Machine-learning estimates, not calculations

We ran surrogate HSE06 on a pair made of a Br substitutional on N and a Si substitutional on Al in AlN (aluminium nitride) and found that its pairing energy (positive = bound) for (Br_N–Si_Al)³⁺ formed from Br_N²⁺ + Si_Al¹⁺ is -1.3 eV. When a pair made of a C substitutional on La and a missing O atom in rhombohedral lanthanum aluminium oxide in R-3c is calculated with ML-HSE06, the pairing energy (positive = bound) for (C_La–v_O)⁵⁻ formed from C_La⁵⁻ + v_O⁰ is 1.06 eV. We ran ML-estimated HSE06 on a pair made of a C-on-Si antisite defect and a Ga substitutional on C in 4H-carborundum and found that its pairing energy (positive = bound) for (C_Si–Ga_C)⁰ formed from C_Si⁰ + Ga_C⁰ is 1.89 eV. We ran estimated HSE06 on a pair made of a Ta substitutional on Zr and C at an interstitial site in monoclinic zirconium(IV) oxide and found that its pairing energy (positive = bound) for Fermi level at the host's own trapped hole's level is -0.46 eV. We ran surrogate HSE06 on a pair made of a Mo substitutional on Ga and H at an interstitial site in β-gallium sesquioxide in C2/m and found that its pairing energy (positive = bound) for (Mo_Ga–Hᵢ)¹⁺ formed from Mo_Ga⁰ + Hᵢ¹⁺ is 0.1 eV. When a pair made of an O substitutional on Ge and a Ge interstitial in zinc-blende Si₀.₅Ge₀.₅ (an ordered alloy) is calculated with ML-estimated HSE06, the pairing energy (positive = bound) for EF at the CBM is 2.72 eV. We ran ML-estimated HSE06 on a pair made of a La substitutional on Mg and Co at an interstitial site in MgO (magnesium monoxide) and found that its pairing energy (positive = bound) for (La_Mg–Coᵢ)⁰ formed from La_Mg¹⁺ + Coᵢ¹⁻ is 0.91 eV. When Sr on Si's site next to interstitial O in α-quartz SiO2 in P3221 is calculated with estimated HSE06, the pairing energy (positive = bound) for (Sr_Si–Oᵢ)⁰ formed from Sr_Si⁰ + Oᵢ⁰ is 2.63 eV. When a pair made of a Mn substitutional on Al and Cl at an interstitial site in alpha-aluminum(III) oxide is calculated with ML-estimated HSE06, the pairing energy (positive = bound) for EF at the CBM is 0.24 eV. When a pair made of a P substitutional on O and a Ta substitutional on Sn in α-tin(II) oxide in P4/nmm is calculated with surrogate HSE06, the pairing energy (positive = bound) for neutral pair from neutral constituents is 1.07 eV. When a pair made of Na at an interstitial site and an O interstitial in cubic yttrium sesquioxide in Ia-3 is calculated with ML-HSE06, the pairing energy (positive = bound) for (Naᵢ–Oᵢ)²⁺ formed from Naᵢ¹⁺ + Oᵢ¹⁺ is -0.2 eV. When a pair made of a Li substitutional on Ti and a Si substitutional on Ti in anatase titanium(IV) oxide in I4₁/amd is calculated with ML-predicted HSE06, the pairing energy (positive = bound) for Fermi level at the host's own trapped hole's level is 0.53 eV. We ran estimated HSE06 on Li on Zr's site next to Li on Zr's site in HfZrO4 in Pc (an ordered alloy) and found that its pairing energy (positive = bound) for neutral pair from neutral constituents is 1.6 eV. When a pair made of a Cd substitutional on Ga and a Cu substitutional on Ga in GaN (gallium mononitride) is calculated with surrogate HSE06, the pairing energy (positive = bound) for (Cd_Ga–Cu_Ga)²⁻ formed from Cd_Ga¹⁻ + Cu_Ga¹⁻ is -0.24 eV. We ran ML-predicted HSE06 on a pair made of a B substitutional on Hf and an In substitutional on Hf in monoclinic hafnium(IV) oxide in P2₁/c and found that its pairing energy (positive = bound) for (B_Hf–In_Hf)¹⁺ formed from B_Hf¹⁺ + In_Hf⁰ is 1.32 eV. We ran ML-predicted HSE06 on Be on In's site next to interstitial H in bixbyite In2O3 in Ia-3 and found that its pairing energy (positive = bound) for (Be_In–Hᵢ)⁰ formed from Be_In¹⁻ + Hᵢ¹⁺ is 1.11 eV. We ran ML-predicted HSE06 on a pair made of Be at a substitutional site and P at a substitutional site in Si (elemental silicon) and found that its pairing energy (positive = bound) for neutral pair from neutral constituents is 2.27 eV. We ran estimated HSE06 on a pair made of Sn at a substitutional site and F at an interstitial site in Ge (germanium) and found that its pairing energy (positive = bound) for (Sn_Ge–Fᵢ)¹⁺ formed from Sn_Ge⁰ + Fᵢ¹⁺ is -0.02 eV. When a pair made of an Al substitutional on Zn and Fe at an interstitial site in sphalerite (zinc monosulfide) is calculated with ML-estimated HSE06, the pairing energy (positive = bound) for (Al_Zn–Feᵢ)³⁺ formed from Al_Zn¹⁺ + Feᵢ²⁺ is -0.96 eV. We ran ML-HSE06 on a pair made of H at an interstitial site and Ni at an interstitial site in diamond (carbon) and found that its pairing energy (positive = bound) for (Hᵢ–Niᵢ)¹⁺ formed from Hᵢ⁰ + Niᵢ¹⁺ is 1.19 eV. We ran ML-estimated HSE06 on a pair made of a C substitutional on B and Li at an interstitial site in h-boron nitride and found that its pairing energy (positive = bound) for (C_B–Liᵢ)²⁺ formed from C_B¹⁺ + Liᵢ¹⁺ is -1.21 eV. We ran ML-predicted HSE06 on a pair made of a Mg substitutional on Si and a missing N atom in sinoite (disilicon dinitride oxide) and found that its pairing energy (positive = bound) for (Mg_Si–v_N)¹⁻ formed from Mg_Si²⁻ + v_N¹⁺ is 3.44 eV. We ran ML-estimated HSE06 on Y on Cu's site next to interstitial K in Cu2O in Pn-3m and found that its pairing energy (positive = bound) for (Y_Cu–Kᵢ)¹⁺ formed from Y_Cu⁰ + Kᵢ¹⁺ is 0.15 eV.